Q: What does ML-DFT (r2SCAN) give for a pair of As_Cr and Cr_As antisite defects in tetragonal Cr<sub>3</sub>AsO (I4/mcm, #140) (charge: 0)?
A: The antisite pair formation energy (nearby sites) is 3.45 eV.